NbSe₂ contact to 1L SnSe by ML-r2SCAN+rVV10 with HSE06 band edges (remark: this method failed a lab check) → electron barrier 1.55 eV
TiSe₂ contact to 1L Bi₂Se₃ by ML-r2SCAN+rVV10 with HSE06 band edges (remark: this method failed a lab check) → electron barrier 0.00 eV
Zn (0001) contact to 1L MoSe₂ by ML-r2SCAN+rVV10 with HSE06 band edges (remark: this method failed a lab check) → electron barrier 0.57 eV
Ti₂CCl₂ contact to 1L ZrSe₃ by ML-r2SCAN+rVV10 with HSE06 band edges (remark: this method failed a lab check) → electron barrier 0.41 eV
PdTe₂ contact to 1L GaTe by ML-r2SCAN+rVV10 with HSE06 band edges (remark: this method failed a lab check) → electron barrier 1.03 eV
Co (0001) contact to 1L WSSe (Se side down) by ML-r2SCAN+rVV10 with HSE06 band edges (remark: this method failed a lab check) → electron barrier 0.87 eV
Bi (0001) contact to 1L MoTe₂ by ML-r2SCAN+rVV10 with HSE06 band edges (remark: this method failed a lab check) → electron barrier 0.30 eV
NbSe₂ contact to 1L TiS₃ by ML-r2SCAN+rVV10 with HSE06 band edges (remark: this method failed a lab check) → electron barrier 0.85 eV
RuO₂ (110) contact to 1L WSe₂ by ML-r2SCAN+rVV10 with HSE06 band edges (remark: this method failed a lab check) → electron barrier 1.63 eV
monolayer PtS2 on Au(110) by ML-r2SCAN+rVV10 with HSE06 band edges (remark: this method failed a lab check) → electron barrier 0.84 eV
Pd (100) contact to 1L HfSe₂ by ML-r2SCAN+rVV10 with HSE06 band edges (remark: this method failed a lab check) → electron barrier 0.39 eV
PtTe contact to 1L h-BN by ML-r2SCAN+rVV10 with HSE06 band edges (remark: this method failed a lab check) → electron barrier 3.58 eV
monolayer Bi2Te3 on Pt(100) by ML-r2SCAN+rVV10 with HSE06 band edges (remark: this method failed a lab check) → electron barrier -0.44 eV
Pb (100) contact to 1L α-In₂Se₃ (tetrahedral In down) by ML-r2SCAN+rVV10 with HSE06 band edges (remark: this method failed a lab check) → electron barrier 0.16 eV
monolayer MoSSe (Se side down) on VSe2 by ML-r2SCAN+rVV10 with HSE06 band edges (remark: this method failed a lab check) → electron barrier 1.45 eV
MoSi₂ (110) contact to 1L α-In₂Se₃ (tetrahedral In down) by ML-r2SCAN+rVV10 with HSE06 band edges (remark: this method failed a lab check) → electron barrier 0.15 eV
Pd (100) contact to 1L SnO by ML-r2SCAN+rVV10 with HSE06 band edges (remark: this method failed a lab check) → electron barrier 2.08 eV
As (011̄2) contact to 1L phosphorene by ML-r2SCAN+rVV10 with HSE06 band edges (remark: this method failed a lab check) → electron barrier 0.61 eV
CoSi₂ (111) contact to 1L Sb₂Te₃ by ML-r2SCAN+rVV10 with HSE06 band edges (remark: this method failed a lab check) → electron barrier -0.03 eV
NiSi₂ (111) contact to 1L PtS₂ by ML-r2SCAN+rVV10 with HSE06 band edges (remark: this method failed a lab check) → electron barrier 0.93 eV
Ru (101̄1) contact to 1L SnS by ML-r2SCAN+rVV10 with HSE06 band edges (remark: this method failed a lab check) → electron barrier 0.66 eV
Ti₃C₂Cl₂ contact to 1L MoSe₂ by ML-r2SCAN+rVV10 with HSE06 band edges (remark: this method failed a lab check) → electron barrier 0.82 eV
RuAl (110) contact to 1L GaTe by ML-r2SCAN+rVV10 with HSE06 band edges (remark: this method failed a lab check) → electron barrier 0.79 eV
TaS₂ contact to 1L ZrSe₃ by ML-r2SCAN+rVV10 with HSE06 band edges (remark: this method failed a lab check) → electron barrier 1.10 eV
As (0001) contact to 1L MoSSe (S side down) by ML-r2SCAN+rVV10 with HSE06 band edges (remark: this method failed a lab check) → electron barrier 0.17 eV
Td-MoTe₂ contact to 1L phosphorene by ML-r2SCAN+rVV10 with HSE06 band edges (remark: this method failed a lab check) → electron barrier 0.93 eV
monolayer Sb2Te3 on Mg(0001) by ML-r2SCAN+rVV10 with HSE06 band edges (remark: this method failed a lab check) → electron barrier -0.42 eV
Rh (100) contact to 1L SnS by ML-r2SCAN+rVV10 with HSE06 band edges (remark: this method failed a lab check) → electron barrier 0.62 eV
Ir (111) contact to 1L Bi₂Te₃ by ML-r2SCAN+rVV10 with HSE06 band edges (remark: this method failed a lab check) → electron barrier -0.59 eV
monolayer WSi2N4 on IrO2(110) by ML-r2SCAN+rVV10 with HSE06 band edges (remark: this method failed a lab check) → electron barrier 2.16 eV
Cu (111) contact to 1L α-In₂Se₃ (octahedral In down) by ML-r2SCAN+rVV10 with HSE06 band edges (remark: this method failed a lab check) → electron barrier -0.49 eV
Tl (101̄0) contact to 1L ZrNCl by ML-r2SCAN+rVV10 with HSE06 band edges (remark: this method failed a lab check) → electron barrier 0.13 eV